Estimates for ideal, clean interfaces

1. cubic MgPd (110)/rhombohedral Bi (0001) junction: ML-predicted r2SCAN+rVV10 work of separation (WoS) 1 J/m^2
2. I4/mmm HfH2(112) on P63/mmc WSe2(0001): ML-predicted r2SCAN+rVV10 (remark: this method failed a lab check: work of separation) work of separation (WoS) 1 J/m^2
3. cubic LaMg$_3$ (111)/cubic ScPtSb (110) junction: ML-predicted r2SCAN+rVV10 (remark: this method failed a lab check: work of separation) work of separation (WoS) 2.1 J/m^2
4. cubic NbO (100)/hexagonal Mg (10$\bar{1}$1) junction: ML-predicted r2SCAN+rVV10 work of separation (WoS) 2.3 J/m^2
5. P63/mmc Nb2GaC(0001) on P6/mmm YSi2(11-20): ML-predicted r2SCAN+rVV10 work of separation (WoS) 3.5 J/m^2
6. cubic CoAl (100)/cubic MgSe (100) junction: ML-predicted r2SCAN+rVV10 (remark: this method failed a lab check: work of separation) work of separation (WoS) 2.5 J/m^2
7. orthorhombic Ni$_2$Si (001)/cubic LaNi$_2$ (110) junction: ML-predicted r2SCAN+rVV10 work of separation (WoS) 4 J/m^2
8. tetragonal NbPd$_3$ (112)/cubic HfO$_2$ (110) junction: ML-predicted r2SCAN+rVV10 (remark: this method failed a lab check: work of separation) work of separation (WoS) 2.2 J/m^2
9. cubic HoTe (100)/hexagonal BN (0001) junction: ML-predicted r2SCAN+rVV10 (remark: this method failed a lab check: work of separation) work of separation (WoS) 0.3 J/m^2
10. F-43m NiMnSb(100) on P63/mmc Ti3SiC2(0001): ML-predicted r2SCAN+rVV10 work of separation (WoS) 3.8 J/m^2
11. P63/mmc MoS2(0001) on R-3 CaSnO3(0001): ML-predicted r2SCAN+rVV10 work of separation (WoS) 0.4 J/m^2
12. hexagonal Tc (0001)/W (100) [Im$\bar{3}$m] junction: ML-predicted r2SCAN+rVV10 work of separation (WoS) 5.6 J/m^2
13. cubic K₂PtCl₆(111) with an orthorhombic InVO₄(010) overlayer: ML-predicted r2SCAN+rVV10 work of separation (WoS) 0.4 J/m^2
14. cubic BaMoO$_3$ (110)/cubic K$_2$Te (110) junction: ML-predicted r2SCAN+rVV10 (remark: this method failed a lab check: work of separation) work of separation (WoS) 0.7 J/m^2
15. tetragonal Ir$_3$Si (101)/cubic LaCd (100) junction: ML-predicted r2SCAN+rVV10 work of separation (WoS) 3.9 J/m^2
16. cubic CoGa (110)/orthorhombic GdScO$_3$ (001) junction: ML-predicted r2SCAN+rVV10 (remark: this method failed a lab check: work of separation) work of separation (WoS) 1.5 J/m^2
17. cubic Al (111)/orthorhombic ZrPtGe (100) junction: ML-predicted r2SCAN+rVV10 work of separation (WoS) 3.2 J/m^2
18. P4/mmm CoPt(100) on P4/mmm FePt(101): ML-predicted r2SCAN+rVV10 work of separation (WoS) 3.9 J/m^2
19. orthorhombic MoGe$_2$ (101)/hexagonal Er (10$\bar{1}$0) junction: ML-predicted r2SCAN+rVV10 work of separation (WoS) 3.7 J/m^2
20. trigonal Ni$_2$In$_3$ (10$\bar{1}$0)/hexagonal Ti$_5$Si$_3$ (10$\bar{1}$0) junction: ML-predicted r2SCAN+rVV10 work of separation (WoS) 3.4 J/m^2
21. orthorhombic TiSi (110)/tetragonal TiGa$_3$ (112) junction: ML-predicted r2SCAN+rVV10 work of separation (WoS) 2.5 J/m^2
22. Cmcm ZrGe2(001) on P4/nmm TaMoN(001): ML-predicted r2SCAN+rVV10 work of separation (WoS) 1.5 J/m^2
23. hexagonal PtSn (10$\bar{1}$0)/cubic Si (111) junction: ML-predicted r2SCAN+rVV10 (remark: this method failed a lab check: work of separation) work of separation (WoS) 2.1 J/m^2
24. Cmmm Nb5B6(010) on Fm-3m YSe(100): ML-predicted r2SCAN+rVV10 work of separation (WoS) 2 J/m^2